Surrogate-model predictions

[ML-estimated r2SCAN] SiC (P63mc), vacancy-assisted Ni on Si sites (with V_Si) with charge +1, 4H: migration barrier = 4.55 eV
[ML-estimated HSE06] alpha-quartz SiO2 (P3221), interstitial Li next to interstitial vanadium (V, which isn't a vacancy): association energy (positive means attraction) for (Liᵢ–vanadiumᵢ)× formed from Liᵢ• + vanadiumᵢ′ = 2.13 eV
[ML-HSE06] monoclinic HfO2, Ni interstitial with Fe on the Hf sublattice as its nearest neighbour (remark: shallow levels aren't counted): +3/+2 level, VBM-referenced = 0.33 eV
[surrogate HSE06] Ge-I, single Cl interstitial with Zn on the Ge sublattice as its nearest neighbour: neutral complex dissociation energy = 1.66 eV
[ML-predicted HSE06] beta-Ga2O3 (C2/m), substitutional Si on the Ga site and the Ca-on-Ga substitution side by side: E_B (neutral) = 3.98 eV
[ML-estimated HSE06] zircon-type HfSiO4, B on Si's site next to Na on Si's site (remark: shallow levels aren't counted): position of the -1/-2 level above the VBM = 2.05 eV
[estimated HSE06] wurtzite ZnO, Zr substituting for Zn paired with Si at a site normally held by Zn at nearest-neighbour distance: binding energy at E_F = mid-gap = -1.65 eV
[ML-HSE06] monoclinic ZrO2 (P21/c), nearest-neighbour pair of an extra Ni atom between lattice sites and a single Ge atom replacing Zr (remark: shallow levels aren't counted): +1/0 charge-state transition energy above the VBM = 2.99 eV
[surrogate HSE06] 2H-AlN, As on N's site next to P on N's site: energy released by the reaction As_N(+1) + P_N(+1) → As_N–P_N(+2) = 1.21 eV
[estimated HSE06] β-Si3N4 (P63/m), V_N defect with Ga on the N sublattice as its nearest neighbour: energy gain upon Ga_N(0) + v_N(+1) → Ga_N–v_N(+1) = 1.45 eV
[ML-DFT-HSE06] Si, vanadium interstitial neighboring Sb on a lattice site: pair binding energy ((Sb_Si–vanadium_i)[0] formed from Sb_Si[+] + vanadium_i[0] + e⁻, isolated defects minus complex) = 0.34 eV
[ML-HSE06] bulk 2H-MoS2, complex of Cl substituting for S and an extra, interstitial Cu atom: association energy for Cl_S(0) + Cu_i(0) → Cl_S–Cu_i(0) = 0.46 eV
[surrogate HSE06] α-Al2O3, Ca on the Al sublattice as a nearest neighbour of one F atom in place of a host O atom: complex binding energy for total charge +2 = 0.26 eV
[ML-estimated HSE06] InGaZnO4 (P2/m), Nb on the Zn sublattice next to interstitial H, an ordered alloy: neutral binding energy = -0.17 eV
[ML-estimated HSE06] rock-salt MgO, nearest-neighbor pair of Cd on the Mg site and As replacing a Mg atom (remark: shallow levels aren't counted): +1/-1 transition level relative to the CBM (downward) = 1.72 eV
[surrogate HSE06] wurtzite GaN (P63mc), B_Ga-Br_N pair (remark: shallow levels aren't counted): (+2/0) level measured from the valence band maximum = 2.83 eV